Surrogate-model predictions

ML-estimated r2SCAN+rVV10 gives a cubic Cu₃Au(111)/tetragonal Zr₂Ni(110) junction a work of interfacial separation of 3.7 J/m2.